Zn4Ti3Si3S16 (P1) was studied in ML-DFT-r2SCAN (remark: without LO-TO splitting), where its highest phonon wavenumber at q = 0 (without LO–TO splitting) equals 566 1/cm.
LaPt2 on ZnSe(001) was studied in ML-DFT-r2SCAN, where its γ_int equals -0.33 J/m2.
the Sr0.5Pb0.5HfO3/AgNbO3 heterojunction (substrate: PbZrO3(001)) was studied in an ML model of a dielectric-dependent hybrid + spin-orbit coupling (remark: this method failed a lab check), where its valence band offset of Sr0.5Pb0.5HfO3 with respect to AgNbO3 equals 0.00 eV.
Lu4N3S (R-3m) was studied in ML-DFT-HSE06, where its predicted E_gap equals 0.00 eV.
Within ML-DFT-r2SCAN, Sr8Mg2Ca (Imm2) is found to have a formation energy of 0.03 eV per atom.
Within ML-DFT-r2SCAN, AgHf2NiO8 (C2/m) is found to have a compression modulus of 171 GPa.
Nb3As2Te2 (R-3m) was studied in ML-DFT-r2SCAN, where its predicted E_gap equals 0.00 eV.
A Sn atom occupying an In lattice site in AgInGeTe4 (I-4) was studied in ML-DD-RSH-CAM (remark: further charges may be stable), where its (0/1−) acceptor level above the valence band equals 1.06 eV.
Within ML-r2SCAN+rVV10, a SrBiO3 (010)/MgRh2O4 (110) stack (remark: this method failed a lab check) is found to have a W_sep of 2.69 J/m2.
Within ML-DFT-r2SCAN, MgSc6Zn (Pm-3) is found to have a predicted E_gap of 0.00 eV.
the Zn3W/SiO2 interface was studied in ML-DFT-r2SCAN (remark: a learned potential made the glass; this method failed a lab check), where its effective gate work function φ_m,eff equals 3.99 eV.
Within ML-r2SCAN+D3, glassy Ge-S-La-As (37 at.% S, 17 at.% La and 7 at.% As, balance Ge) (remark: a learned potential made the glass) is found to have a formation energy per atom of -0.67 eV per atom.
Within ML-DFT-HSE06, the (110) face of Sn4GeS5 (I4) (from the bulk band edges) is found to have an ionization potential (IP) of 4.54 eV.
Within ML-DFT-HSE06, GaNb4Se8 (Imm2) is found to have a predicted E_gap of 0.42 eV.
Within ML-DFT-r2SCAN, LaZn4 on diamond (110) is found to have a γ_int of 3.86 J/m2.
InAlS2I2 (Pc) was studied in ML-r2SCAN+rVV10, where its G equals 9.1 GPa.
melt-quenched amorphous Pd-B-Ti (23 at.% B and 12 at.% Ti, balance Pd) was studied in ML-DFT-r2SCAN (remark: a learned potential made the glass), where its mass per unit volume equals 8.68 g/cm3.
Within ML-r2SCAN+rVV10, GeAsN3 (P21) is found to have a formation energy of 0.10 eV per atom.
I4/mcm Ni2B(101) on R3m InSe(0001) was studied in ML-r2SCAN+rVV10 with HSE06 band edges (remark: this method failed a lab check), where its electron barrier height equals 0.09 eV.
Within an ML model of a dielectric-dependent hybrid + spin-orbit coupling, the β-Al0.75In0.25GaO3/β-Al1.5In0.25Ga0.25O3 heterojunction (substrate: β-Al1.25Ga0.75O3(−201)) (remark: this method failed a lab check) is found to have a conduction band offset of β-Al1.5In0.25Ga0.25O3 with respect to β-Al0.75In0.25GaO3 of 0.52 eV.
Cs7SrTl2Sb7Se16 (Amm2) was studied in ML-r2SCAN+rVV10, where its predicted E_gap equals 1.25 eV.
LiHf2ScNiO8 (P21/m) was studied in ML-HSE06, on the structure from r2SCAN, where its optical dielectric constant equals 5.36.
Within ML-r2SCAN+rVV10, bilayer Pd2TlS3 (remark: this method failed a lab check) is found to have a work of separation W_sep of 0.501 J/m2.
Within ML-DFT-r2SCAN, glassy hafnium barium oxide (Hf0.83Ba0.17O1.83) (remark: a learned potential made the glass) is found to have a static relative permittivity ε_r of 17.3.